Within ML-r²SCAN+rVV10 with HSE06 band edges, P-3m1 ZrSe2(0001) on R-3m CaCN2(11-20) is found to have a VBO (ZrSe2 − CaCN2) of -0.12 eV.

the trigonal SnS2(0001)/trigonal CaZn2As2(0001) heterojunction was studied in ML-r²SCAN+rVV10 with HSE06 band edges, where its VBO (SnS2 − CaZn2As2) equals -2.11 eV.

Within ML-r²SCAN+rVV10 with HSE06 band edges, I4/mmm BaO2(001) on Pnma LaInO3(100) is found to have a VBO (BaO2 − LaInO3) of 0.57 eV.

the cubic HfO2(111)/zircon-type CaCrO4(101) heterojunction was studied in ML-r²SCAN+rVV10 with HSE06 band edges, where its VBO (HfO2 − CaCrO4) equals 0.67 eV.

Within ML-r²SCAN+rVV10 with HSE06 band edges, the kesterite Cu2ZnSnS4(100)/tetragonal ZnSnP2(100) heterojunction, fit 2 is found to have a VBO (Cu2ZnSnS4 − ZnSnP2) of -0.01 eV.

Within ML-r²SCAN+rVV10 with HSE06 band edges, F-43m TiPtGe(110) on P-4m2 InGaSb2(100) [zincblende (110)] is found to have a VBO (TiPtGe − InGaSb2) of 0.00 eV.

Within ML-r²SCAN+rVV10 with HSE06 band edges, the monoclinic Nb2O5(100)/cubic Ar(100) heterojunction, fit 2 is found to have a VBO (Nb2O5 − Ar) of 2.44 eV.

Within ML-r²SCAN+rVV10 with HSE06 band edges, the cubic C(111)/cubic BeS(110) heterojunction is found to have a VBO (C − BeS) of 1.11 eV.

the monoclinic SrGa4O7(100)/orthorhombic YCuS2(100) heterojunction was studied in ML-r²SCAN+rVV10 with HSE06 band edges, where its VBO (SrGa4O7 − YCuS2) equals -2.29 eV.

the rhombohedral RbIO3(11-20)/perovskite GdGaO3(100) heterojunction was studied in ML-r²SCAN+rVV10 with HSE06 band edges (remark: 4f levels left out), where its VBO (RbIO3 − GdGaO3) equals 0.09 eV.

Within ML-r²SCAN+rVV10 with HSE06 band edges, Pm-3m KMgF3(100) on C2/c BiVO4(010) is found to have a VBO (KMgF3 − BiVO4) of -2.05 eV.

P212121 KAs(001) on Immm RbO(001) was studied in ML-r²SCAN+rVV10 with HSE06 band edges, where its VBO (KAs − RbO) equals 1.04 eV.

the hexagonal MoTe2(0001)/hexagonal Li3P(10-10) heterojunction, fit 2 was studied in ML-r²SCAN+rVV10 with HSE06 band edges, where its VBO (MoTe2 − Li3P) equals -0.54 eV.

I41/amd SrCu2O2(100) on R-3c NdAlO3(10-14) was studied in ML-r²SCAN+rVV10 with HSE06 band edges (remark: 4f levels left out), where its VBO (SrCu2O2 − NdAlO3) equals 2.23 eV.

Within ML-r²SCAN+rVV10 with HSE06 band edges, Fd-3m Si(111) on P21212 As2SO6(001) is found to have a VBO (Si − As2SO6) of 2.72 eV.

Within ML-r²SCAN+rVV10 with HSE06 band edges, the γ-Sr2GeSe4(100)/orthorhombic CsPbBr3(010) heterojunction is found to have a VBO (Sr2GeSe4 − CsPbBr3) of -0.53 eV.

Fm-3m LiCl(100) on Pnma InSbS3(001) was studied in ML-r²SCAN+rVV10 with HSE06 band edges, where its VBO (LiCl − InSbS3) equals -1.30 eV.

Within ML-r²SCAN+rVV10 with HSE06 band edges, the tetragonal Cu2HgGeS4(001)/cubic GaSb(110) heterojunction is found to have a VBO (Cu2HgGeS4 − GaSb) of -0.58 eV.

P42/mnm SnO2(100) on P-62m NaO(10-10) was studied in ML-r²SCAN+rVV10 with HSE06 band edges, where its VBO (SnO2 − NaO) equals -1.27 eV.

Within ML-r²SCAN+rVV10 with HSE06 band edges, P-3m1 Mg3Sb2(0001) on F-43m GaP(110) is found to have a VBO (Mg3Sb2 − GaP) of 0.66 eV.

the orthorhombic Bi2SiO5(100)/orthorhombic FeSe2(001) heterojunction was studied in ML-r²SCAN+rVV10 with HSE06 band edges, where its VBO (Bi2SiO5 − FeSe2) equals -2.10 eV.

the triclinic HfZrO4(001) [baddeleyite (001)]/trigonal SiO2(10-10) heterojunction was studied in ML-r²SCAN+rVV10 with HSE06 band edges, where its VBO (HfZrO4 − SiO2) equals 1.04 eV.

Within ML-r²SCAN+rVV10 with HSE06 band edges, the rhombohedral BaTiO3(11-20)/orthorhombic SrBi2Ta2O9(100) heterojunction is found to have a VBO (BaTiO3 − SrBi2Ta2O9) of -0.05 eV.

Amm2 BaTiO3(100) on P31c Si3N4(10-10) was studied in ML-r²SCAN+rVV10 with HSE06 band edges, where its VBO (BaTiO3 − Si3N4) equals -1.45 eV.

the cubic ZnSe(110)/cubic PbTe(100) heterojunction was studied in ML-r²SCAN+rVV10 with HSE06 band edges, where its VBO (ZnSe − PbTe) equals -0.93 eV.

R-3m NaHoS2(10-14) on I-42d CdGeAs2(101) was studied in ML-r²SCAN+rVV10 with HSE06 band edges (remark: 4f levels left out), where its VBO (NaHoS2 − CdGeAs2) equals -1.53 eV.

Within ML-r²SCAN+rVV10 with HSE06 band edges, the α-AlAsO4(01-12)/X1-La2SiO5(010) heterojunction is found to have a VBO (AlAsO4 − La2SiO5) of -1.65 eV.

the tetragonal CuAlS2(101)/hexagonal PbI2(0001) [4H polytype] heterojunction was studied in ML-r²SCAN+rVV10 with HSE06 band edges, where its VBO (CuAlS2 − PbI2) equals 0.72 eV.

the tetragonal K2MgH4(001)/monoclinic TaON(11-1) heterojunction was studied in ML-r²SCAN+rVV10 with HSE06 band edges, where its VBO (K2MgH4 − TaON) equals 1.62 eV.

Within ML-r²SCAN+rVV10 with HSE06 band edges, the rhombohedral RbLaO2(0001)/monoclinic HfS3(001) heterojunction, fit 2 is found to have a VBO (RbLaO2 − HfS3) of 1.04 eV.

the trigonal La2O2S(0001)/cubic LaAlO3(110) heterojunction was studied in ML-r²SCAN+rVV10 with HSE06 band edges, where its VBO (La2O2S − LaAlO3) equals 0.91 eV.

Pm-3m SrZrO3(100) on Fd-3m Ge(110), fit 3 was studied in ML-r²SCAN+rVV10 with HSE06 band edges, where its VBO (SrZrO3 − Ge) equals -3.07 eV.